Estimates, from a fitted model

For each compound: ML-estimated polycrystalline shear modulus [GPa]; ML-estimated melting point [K]; ML-estimated enthalpy of formation from the elements [eV/atom]
vanadium titanium oxide (V1.6Ti0.4O3) is 76 2037 -2.71
Ga0.11Cu2Ge0.89Se3 is 21.9 995 -0.32
Al-Mn-Sm compound Al8Mn4Sm is 75 1516 -0.33
hexagonal Nd-Au-Ga compound NdAu4Ga (P6/mmm) is 29.0 1236 -0.53
Hg2O5PtV is 23.0 1126 -1.22
NdSb2ClO4 is 36.3 1296 -2.23
beryllium arsenide (BeAs2) is 49.1 1299 -0.25
Fe-Ni compound Fe0.98Ni0.02 is 78 1715 0.01
aluminum nickel palladium selenide (AlNi2Pd2Se) is 48.4 1300 -0.50
aluminum hydride (AlH2) is 15.8 531 0.00
cobalt copper germanide (Co2CuGe) is 69 1272 -0.10
Ti6RhSiP4 is 96 2142 -1.18
Pr2B5F21 is 17.6 586 -3.49
MnPt0.3Pd0.7Si (Pnma) is 53 1313 -0.54
Ba2Ta2RuO9 is 63 1889 -2.91
ScC is 100 2461 -0.71